The numbers that follow are not calculations or measurements: all are machine-learned estimates of what the specified method would give. Some random noise has been added.

Density functional theory with estimated HSE06 puts the pairing energy (isolated neutral defects minus neutral pair, positive if bound) for Zr substituting for Si in the first coordination shell of Co at an interstitial site in silicon at about 1.5 eV.
Estimated r2SCAN puts the best-site segregation energy (interface minus semiconductor interior) for the Si_Ge substitutional defect at the boundary between Ge(001) and a film of PdGe (remark: an idealized interface) at 0.1 eV.
For the film-substrate work of separation (including relaxation, with the impurity remaining on the surface where it is more stable) for Mo(110)/Ti-ended PbTiO3(100) (tetragonal perovskite structure) with C at 0.56 monolayer coverage between film and substrate (remark: this method failed a lab check: a work of adhesion's change between two substrates), the estimated r2SCAN+rVV10 value is about 0.9 J/m2.
What does estimated r2SCAN give for the bulk-to-interface segregation energy of a single Fe interstitial at the RhSi (FeSi type)/Ge(001) interface (remark: an idealized interface)? -2.4 eV.
The estimated r2SCAN relaxed work of adhesion for the Al(001)/LaScO3(100) (orthorhombic perovskite structure) stack with 9.8 atoms/nm² of O between the layers (remark: not checked against measurements) is about 1.4 J/m2.
Question: For a complex of the B_i defect and an interstitial Cl atom at nearest-neighbour separation in SrTiO3 (remark: all defects neutral), what is the pair binding energy in estimated HSE06? Answer: 3.2 eV.
For the Pt interstitial added to a dopant-vacancy complex of composition Ga3V in Ge (Fd-3m), the trap binding energy (last interstitial only, all species neutral, positive if trapped) expected from estimated HSE06 is 4.1 eV.
With the estimated HSE06 functional, the stepwise interstitial binding energy for the S_i defect trapped by a monovacancy with one Zn substituted in its first shell in germanium (remark: all defects neutral) works out to 4.4 eV.
The short answer is that the estimated HSE06 binding energy (drop in energy from two distant neutral defects to one neutral pair) for a single Ag adatom as a nearest neighbour of an extra Ta atom on the monolayer in monolayer MoTe2 is about -0.6 eV.
For Au(111) deposited over 4.3 atoms/nm² of H on LiTaO3(10-10) (lithium niobate structure) (remark: not checked against measurements), the work of separation after relaxation expected from estimated r2SCAN is 0.12 J/m2.
For the association energy (energy released on pairing, with all species neutral) for the nearest-neighbour configuration of Sb occupying one S site and the W monovacancy in monolayer WS2, the estimated HSE06 value is 1.2 eV.
Estimated r2SCAN+rVV10 puts the work of separation after relaxation for Ir(001) in contact with rutile-type IrO2(110) across an interface containing N at 1.00 monolayer coverage (remark: this method has passed no lab check, and failed one on pairs that react) at 0.43 J/m².
Here the relaxed separation work for the Sn(100)/MoN(0001) (δ-MoN structure) boundary decorated with 4.4e14 S atoms per square centimetre (remark: not checked against measurements) is given by estimated r2SCAN as about 0.65 J/m2.
